Task: estimate the ML-r2SCAN+U result for NiSb2F8·6H2O(100) surface (P2_1/c).
Answer: valence band maximum below the vacuum level 7.09 eV

Task: estimate the ML-r²SCAN result for Y2HoGeP2Pd6 (Pnma).
Answer: plasma energy 2.67 eV